La7Al4GaPdAu8 in #1; ML-r²SCAN; reflectivity (633 nm): 56.7 %
Sr2Au3GaSn4 in #115; ML-r²SCAN; reflectivity (633 nm): 55.2 %